Estimated by a model fitted to DFT

Mo(Al)–Zr(Al) in α-aluminium oxide (R-3c) was studied in ML-DFT-HSE06, where its binding energy (positive if they attract) (between neutral defects) equals 1.27 eV.
Within surrogate DFT-HSE06, Be(i)–H(i) in hexagonal germanium oxide is found to have a binding energy (positive if they attract) (Be_i(+2) + H_i(+1) → Be_i–H_i(+3)) of -1.13 eV.
Li(Hf)–Li(i) in monoclinic hafnium dioxide was studied in surrogate DFT-HSE06, where its binding energy (positive if they attract) (between neutral defects) equals 5.54 eV.
Within estimated DFT-HSE06, Cu(i)–H(i) in wurtzite gallium mononitride is found to have a binding energy (positive if they attract) (Cu_i(+1) + H_i(+1) → Cu_i–H_i(+2)) of -0.1 eV.
Within surrogate DFT-HSE06, Mn(Zr)–H(i) in baddeleyite (zirconium oxide) is found to have a binding energy (positive if they attract) (Fermi level at the host's own trapped hole's level) of -0.16 eV.
Ge(Sn)–In(Sn) in rutile tin(IV) oxide was studied in ML-DFT-HSE06, where its binding energy (positive if they attract) (Ge_Sn(0) + In_Sn(-1) → Ge_Sn–In_Sn(-1)) equals 0.07 eV.
Re(Ga)–Sn(Ga) in β-gallia was studied in ML-DFT-HSE06, where its binding energy (positive if they attract) (between neutral defects) equals -0.01 eV.
Within ML-estimated DFT-HSE06, Ga(Si)–Na(Si) in alpha-quartz silicon(IV) oxide is found to have a binding energy (positive if they attract) (Ga_Si(-1) + Na_Si(0) → Ga_Si–Na_Si(-1)) of 1.29 eV.
Within ML-predicted DFT-HSE06, Y(In)–Li(i) in zinc-blende indium monophosphide is found to have a binding energy (positive if they attract) (Y_In(0) + Li_i(+1) → Y_In–Li_i(+1)) of 0.06 eV.
Ca(Al)–Nb(Al) in zinc-blende aluminium arsenide (F-43m) was studied in ML-estimated DFT-HSE06, where its binding energy (positive if they attract) (Ca_Al(-1) + Nb_Al(0) → Ca_Al–Nb_Al(-1)) equals 0.14 eV.
Within ML-DFT-HSE06, Zr(Ga)–C(i) in cubic gallium monoarsenide is found to have a binding energy (positive if they attract) (Fermi level at the valence band's top) of 0.13 eV.
K(Sn)–Mn(Sn) in α-tin(II) oxide (P4/nmm) was studied in ML-DFT-HSE06, where its binding energy (positive if they attract) (between neutral defects) equals 0.66 eV.
Nb on B's site next to Zn on B's site in h-BN (P63/mmc) was studied in estimated DFT-HSE06, where its binding energy (positive if they attract) (Nb_B(0) + Zn_B(-1) → Nb_B–Zn_B(-1)) equals 0.55 eV.
Na(i)–Ni(i) in bixbyite indium sesquioxide (Ia-3) was studied in surrogate DFT-HSE06, where its binding energy (positive if they attract) (Na_i(+1) + Ni_i(0) → Na_i–Ni_i(+1)) equals 0.13 eV.
Within ML-estimated DFT-HSE06, As(N)–Re(Si) in β-trisilicon tetranitride is found to have a binding energy (positive if they attract) (As_N(+1) + Re_Si(+2) → As_N–Re_Si(+3)) of -0.03 eV.
Ba(In)–Cu(Ga) in CuAu-I ordered In0.5Ga0.5As (modeled as an ordered alloy) was studied in surrogate DFT-HSE06, where its binding energy (positive if they attract) (Ba_In(0) + Cu_Ga(0) → Ba_In–Cu_Ga(0)) equals 0.56 eV.